Crystal  Theory  Remark  Formation energy per atom [eV per atom]
La0.37Si0.36Sc0.27ON0.45 glass  ML-r2SCAN  a learned potential made the glass  -2.80